Rough figures, taken from calculations and perturbed at random

4H-SiC, Si at a site normally held by C paired with the C_Si substitutional defect at nearest-neighbour distance by approximate HSE06 => energy lowering upon pairing, C_Si(0) + Si_C(0) → C_Si–Si_C(0) 1.8 eV
C [Fd-3m], substitutional Mg on the C sublattice paired with a Si_C substitution by approximate HSE06 => energy gain upon Mg_C(0) + Si_C(0) → Mg_C–Si_C(0) 1.84 eV